compound & space group & case & theory & surface formation energy [J/m^2] \\
\hline
tetragonal CuGe₂ & I4₁22, no. 98 & (101) surface & ML-r2SCAN+rVV10 & 0.79 \\
cubic YLa₃O₆ & Ia3̄, no. 206 & (111) surface & ML-r²SCAN & 0.76 \\